A fitted model's guesses for real and hypothetical materials (not first-principles results).

When a CoAl/Si(111) Schottky junction, with W segregation is calculated with ML-r2SCAN with HSE06 band edges (remark: this method failed a lab check), the electron injection barrier is 0.49 eV.
When interstitial Cd in CdTiO3 (space group R3c) (in the growth that favours it most) is calculated with ML-r2SCAN with HSE06 band edges (remark: further charges may be stable), the formation energy ΔE_f with the Fermi level at the center of the bandgap is 2.72 eV.
When tantalum niobium nitride (TaNb₂N₅) (space group P3₁12) is calculated with ML-r2SCAN, the high-frequency dielectric constant ε_∞ (r2SCAN) is 12.2.
When ZrCoBi (space group F-43m) (temperature: 300) is calculated with ML-r2SCAN, the average LTC at 300 K excluding isotope scattering, from r2SCAN Boltzmann transport calculations is 19.2 W m-1 K-1.
We ran ML-r2SCAN with HSE06 band edges on MoN on InGaP2(110) (remark: this method failed a lab check) and found that its electron injection barrier is 0.77 eV.
We ran ML-HSE06+D3 on rubidium cadmium aluminum antimonide (RbCdAlSb₂) (space group Pnma) and found that its predicted energy gap is 0.72 eV.
We ran ML-r2SCAN on Ag₂CuAl₄MnLa₁₂ (space group Pnma) and found that its modulus of rigidity is 17.7 GPa.
We ran ML-r2SCAN+rVV10 on a-Ti–Nb–Zr–O (13 at.% Ti, 10.1 at.% Nb, 8.5 at.% Zr and 68.4 at.% O) (remark: a learned potential made the glass) and found that its density is 4.61 g/cm^3.
We ran ML-HSE06 on a Sb_Sn center in barium tin oxide (BaSn₄O₉) (space group Pmmn) (remark: further charges may be stable) and found that its acceptor ionization energy (0/-) is 3.68 eV.
We ran an ML model of a dielectric-dependent hybrid + SOC on the β-AlGaO₃/β-AlIn₀.₅Ga₀.₅O₃ heterojunction, coherently strained to (001)-oriented β-Al₀.₅In₀.₅GaO₃ (remark: this method failed a lab check) and found that its barrier height for electrons going from β-AlGaO₃ to β-AlIn₀.₅Ga₀.₅O₃ is -0.58 eV.
When the Al₀.₉₃₇₅Ga₀.₀₆₂₅As₀.₃₁₂₅P₀.₆₈₇₅/Ge₀.₈₇₅Sn₀.₁₂₅ heterojunction, coherently strained to (001)-oriented AlAs₀.₂₅P₀.₇₅ is calculated with ML-HSE06 + SOC (remark: this method failed a lab check), the barrier height for holes going from Al₀.₉₃₇₅Ga₀.₀₆₂₅As₀.₃₁₂₅P₀.₆₈₇₅ to Ge₀.₈₇₅Sn₀.₁₂₅ is -1.87 eV.
When SrRaPo₂ (space group R3̄m) is calculated with ML-GW (G₀W₀@r2SCAN), the predicted energy gap is 2.73 eV.
When a V_Hf⁰ center in Hf-Ti-Mo compound HfTi₂Mo (space group F4̄3m) (Hf-rich growth conditions) is calculated with ML-r2SCAN, the energy of formation is 2.01 eV.
When the In₀.₃₇₅Al₀.₆₂₅N/In₀.₁₂₅Al₀.₃₇₅Ga₀.₅N heterojunction, coherently strained to (0001)-oriented GaN is calculated with ML-HSE06 + SOC (remark: this method failed a lab check), the barrier height for electrons going from In₀.₃₇₅Al₀.₆₂₅N to In₀.₁₂₅Al₀.₃₇₅Ga₀.₅N is 0.45 eV.
We ran ML-r2SCAN with hybrid band edges on SiGe₃ covered by Si₀.₉Mg₀.₁O₁.₉ (remark: a learned potential made the glass; this method failed a lab check) and found that its barrier height for electrons going from SiGe₃ to Si₀.₉Mg₀.₁O₁.₉ is 3.80 eV.
When the Zr-Nb-Cu-Ga compound ZrNbCuGa (space group F4̄3m) is calculated with ML-r2SCAN, the plasma frequency is 3.57 eV.
When In0.375Al0.25Ga0.375P/Hg0.0625Zn0.9375Te on ZnSe(001) is calculated with ML-HSE06 + SOC (remark: this method failed a lab check), the barrier height for holes going from In₀.₃₇₅Al₀.₂₅Ga₀.₃₇₅P to Hg₀.₀₆₂₅Zn₀.₉₃₇₅Te is -0.96 eV.
When Zn vacancy in CsKBeZnSb2 (space group Pm) is calculated with ML-r2SCAN with HSE06 band edges (remark: further charges may be stable), the acceptor ionization energy (0/-) is 0.18 eV.
We ran ML-r2SCAN on the Zn-Ga compound Zn₇Ga₃ (space group C2/m) and found that its modulus of rigidity is 14.0 GPa.
We ran ML-r2SCAN with HSE06's shift on amorphous As17W5Zn48Se30 (remark: a learned potential made the glass; this method failed a lab check) and found that its predicted Tauc optical gap is 1.58 eV.
When SrSi₄O₉ (space group P321) is calculated with ML-r2SCAN, the effective mass of electrons is 0.56 mₑ.
When CaIrB₂O₆ (space group R3̄) is calculated with ML-r2SCAN, the hole eff. mass is 5.2 mₑ.
When the Ti-Fe-Cd compound Ti₄Fe₃Cd₂ (space group I4/mmm) is calculated with ML-r2SCAN, the ρ(300 K) is 30.6 μΩ-cm.
We ran ML-r2SCAN+rVV10 on a-La–Ti–Ge–O (17 at.% La, 15.6 at.% Ti, 3.6 at.% Ge and 63.8 at.% O) (remark: a learned potential made the glass) and found that its modulus of elasticity in tension is 91 GPa.